# Values estimated by a neural network for materials that may not exist

Q: What does ML-r2SCAN and r2SCAN+rVV10 give for SnFSb (Pnma)?
A: The electronic permittivity is 11.6.

Q: What does ML-HSE06 give for half-Heusler NiHoSb?
A: The electronic permittivity is 15.3.

Task: estimate the ML-r2SCAN result for KSbSe2 (Cc).
Answer: electronic permittivity by r2SCAN 6.09

Task: estimate the ML-r2SCAN result for Tl$_{2}$Hg$_{2}$ZnS$_{4}$ (thallium mercury zinc sulfide) (Pbcn).
Answer: electronic permittivity 7.58

Task: estimate the ML-HSE06 result for NdBaSi$_{4}$N$_{7}$ (P6$_{3}$mc).
Answer: electronic permittivity 4.77

Q: What does ML-r2SCAN+U and HSE06 give for Sr3LaFe2Ta2O12 (P1)?
A: The electronic permittivity is 4.73.

Q: What does ML-r2SCAN give for Ti$_{3}$Ni$_{4}$Sb$_{4}$ (titanium nickel antimonide) (I$\bar{4}$2m)?
A: The electronic permittivity is 20.3.

Task: estimate the ML-r2SCAN+U result for Na$_{3}$Fe$_{11}$SnO$_{20}$ (sodium iron tin oxide) (P$\bar{3}$c1).
Answer: electronic permittivity 5.00